| crystal | space group | method | E [GPa] |
|---|---|---|---|
| Mg6Ni4Rh5Au3 | P-6m2 | ML-r2SCAN | 144 |
| C12H22CdCl2Br4Te2 | #2 | ML-r2SCAN+rVV10 | 14.2 |
| RbKHgO2 | #107 | ML-r2SCAN | 31.5 |
| Mn3Li5 | #65 | ML-r2SCAN | 47.2 |
| MgAl4Si5 | #87 | ML-r2SCAN | 93 |
| MgIn2P2 | P63/mmc | ML-r2SCAN | 87 |
| HfZr6Ni13As13 | #123 | ML-r2SCAN | 161 |
| Ca2GaN | #150 | ML-r2SCAN | 70 |